Estimated by a model fitted to DFT

1. Fm-3m PaN(111) on P4/mmm FePt(101): surrogate r²SCAN+rVV10 work of separation 4.78 J/m²
2. film of tetragonal Cu₂HgGeS₄(001) on cubic GaAs(100): surrogate r²SCAN+rVV10 work of separation 1.06 J/m²
3. R-3c ZnCO3(10-14) on P213 RuSi(100): surrogate r²SCAN+rVV10 work of separation 0.74 J/m²
4. Ni(001) on Ni2Si(210) (Co2Si structure): surrogate r²SCAN+rVV10 (remark: this method has passed no lab check, and failed one on pairs that react) work of separation 4.3 J/m²
5. film of orthorhombic TaNi₃(001) on cubic ScPt₃(111): surrogate r²SCAN+rVV10 work of separation 4.21 J/m²
6. film of cubic TiN(100) on cubic CsCl(100): surrogate r²SCAN+rVV10 (remark: this method failed a lab check: work of separation) work of separation 0.44 J/m²
7. Pnnm Ti2Se(110) on C2/m ZnV2O6(001): surrogate r²SCAN+rVV10 (remark: this method failed a lab check: work of separation) work of separation 3.06 J/m²
8. I4/mmm In(001) on I-4 ZnGa2S4(100): surrogate r²SCAN+rVV10 (remark: this method failed a lab check: work of separation) work of separation 0.65 J/m²